formula & space group & system & functional & remark & result \\
\hline
K2Na5LaNp3P4Se6 & R3 & - & ML-r2SCAN+rVV10 & - & mean electron mass 6.8 m_e \\
CuZn2AlS4 & I-4 & - & ML-DFT (r2SCAN) & - & electronic permittivity by r2SCAN 5.81 \\
GdZnAl & Pnma, no. 62 & (210) facet & ML-RPBE & - & adsorption energy of N by RPBE -1.39 eV \\
BaNiO2 & Cmcm, no. 63 & holmium substituting for barium & ML-DD-RSH-CAM & further charges may be stable; 4f levels left out & transition level above valence band (+1/0) 2.14 eV \\
Na3BaSr2As2P & P4mm, no. 99 & (110) facet & ML-DFT (r2SCAN) & - & ionization energy 2.58 eV \\
IGZO glass (In:Zn:Ga = 69:24:7) & - & - & ML-r2SCAN+rVV10 & a learned potential made the glass & formation energy -1.74 eV/atom \\
Ti5Mn4Au & P4/mmm & - & ML-DFT (r2SCAN) & - & bulk modulus 110 GPa \\
Hf8Si7MoO32 & I-4 & - & ML-hybrid DFT (HSE06) & - & estimated band gap 3.10 eV \\
(Al0.62La0.38)2O3 glass & - & - & ML-DFT (r2SCAN) & a learned potential made the glass & formation energy -3.36 eV/atom \\
Li2PbO2 & I4/mmm, no. 139 & - & ML-DFT (r2SCAN) & - & mean electron mass 0.43 m_e \\
MgMn3Br8 & R-3m, no. 166 & - & ML-r2SCAN+U+rVV10 & - & hole mass 2.50 m_e \\
strontium aluminate (SrAl2O4) & Pnma, no. 62 & (001) facet & ML-r2SCAN+rVV10 & - & ionization energy 5.41 eV \\
germanium-selenium-sulfur glass (28 at.% Ge, 38 at.% Se and 34 at.% S) & - & - & ML-r2SCAN+D3 & a learned potential made the glass & estimated gap without tail states 2.02 eV \\
Al2B3PO10 & P63/mmc & - & ML-DFT (r2SCAN) & - & bulk modulus 169 GPa \\
cubic potassium cesium antimonide & - & oxygen substituting for antimony & ML-r2SCAN+rVV10 with HSE06 band edges & further charges may be stable & transition level above valence band (+1/0) 0.95 eV \\
Ir3ZnB2 & Pmma, no. 51 & B and Ir on each other's sites, charge: 0 & ML-DFT (r2SCAN) & - & energy to exchange two nearby atoms 4.22 eV \\